CaMoO4(100) slab (P-1)
functional: ML-DFT-r2SCAN
surface formation energy: 0.5 J m⁻²

Cu2AlBS4 (I-4)
functional: ML-HSEsol
ε(0): 8

F-43m GaSb (110) covered by Fm-3m LiF (100)
functional: ML-r2SCAN+rVV10 with HSE06 band edges
VBM of LiF relative to GaSb: -5.1 eV

single-layer MoSi2N4/TiSe2
functional: ML-r2SCAN+rVV10 with HSE06 band edges
remark: this method failed a lab check
electron barrier height: 1.8 eV

Hf4SiN2Se (P-6m2)
functional: ML-DFT-r2SCAN
plasma frequency ωp: 4.1 eV

GeSiTe glass (atomic ratio Ge:Si:Te = 34:43:23)
functional: ML-r2SCAN+rVV10
remark: a learned potential made the glass
mass per unit volume: 4.4 g/cm3

K2NaBr3 (Pnma), (013) surface
functional: ML-DFT-r2SCAN
ionization energy: 6.1 eV

Co4Au3Bi (I4/mmm)
functional: ML-r2SCAN+rVV10
bulk modulus: 131 GPa